Neither calculated nor measured, every value below is a machine-learned model's estimate of what the named method would find. Some random noise has been added.

With exchange and correlation described by ML-estimated HSE06, the trap binding energy (last interstitial only, all species neutral, positive if trapped) for one Hf atom in an interstitial position bound to the S3V cluster in germanium is about 2.92 eV.
Q: What is the ML-estimated r2SCAN segregation energy (minimum dopant energy over interface sites minus its energy within the semiconductor) for TaV2 (relaxed from COD 1527465) on Si(110) with a single Te atom replacing Si at the interface (remark: an idealized interface)? A: about -2.3 eV.
When a single vanadium interstitial bound to a monovacancy with one Ga substituted in its first shell in germanium (remark: all defects neutral) is treated with ML-estimated HSE06, the interstitial trapping energy is 3.0 eV.
Estimated dopant segregation energy (positive if the dopant prefers the semiconductor interior to every interface site) for one Sn atom in place of a host Si atom at the Si(110) face beneath a layer of ScAl3 (remark: an idealized interface) (ML-estimated r2SCAN): -0.46 eV.
Property: association energy (energy released on pairing, with all species neutral); system: the 1NN complex of one In atom in place of a host Al atom with Te occupying one N site in AlN (P63mc); ML-estimated HSE06 value: about 0.28 eV.
What does ML-estimated r2SCAN give for the relaxed adhesion energy (work per area to split the interface, minimized over which surface keeps the impurity) of a layer of Sr(001) on a substrate of TiC(001) (rock salt structure) with 13.4 Mg atoms per square nanometre sandwiched between them (remark: not checked against measurements)? 1.1 J/m².
The ML-estimated HSE06 pair binding strength (energy by which the neutral pair lies below its separate neutral constituents) for the Au interstitial adjacent to substitutional Au on the Si site in silicon is 1.49 eV.
When the Nb_i defect at the interface that Ge(110) forms with HfSi (remark: an idealized interface) is treated with ML-estimated r2SCAN, the segregation energy (negative when the best interface site is more stable than a site inside the semiconductor) is -3.55 eV.
Modelling Ni at a site normally held by Zn and Bi occupying one Zn site in adjacent positions in the zinc-blende ZnS lattice with ML-estimated HSE06, one finds that the neutral-state binding energy is 1.82 eV.
In ML-estimated HSE06, the attachment energy (one extra neutral interstitial joining a neutral cluster, positive if bound) associated with the complex formed when one Li atom in an interstitial position joins a dopant-vacancy complex of composition GaV in germanium is 1.04 eV.
In ML-estimated r2SCAN, the work of separation (relaxed separated slabs minus the joined interface, per unit area, with the impurity on its preferred side) associated with Mo(110) on β-gallia-type Ga2O3(100) with 11.4 atoms/nm² of F where the two meet (remark: not checked against measurements) is about 0.1 J/m2.
System: Cd on Si(110) with one Ag atom in an interstitial position at the interface (remark: an idealized interface); functional: ML-estimated r2SCAN; segregation energy (final minus initial energy as the dopant leaves the semiconductor interior for the best interface site): about -2.3 eV.
This section concerns the nearest-neighbour configuration of substitutional Ag and interstitial O in germanium, whose complex binding energy (sum of the two neutral formation energies minus that of the neutral pair) in ML-estimated HSE06 is 0.6 eV.
Property: binding energy (energy released when two neutral defects form a neutral pair); system: the Be_Mg substitutional defect next to an extra Sc atom between lattice sites in rock-salt MgO; ML-estimated HSE06 value: 4.90 eV.
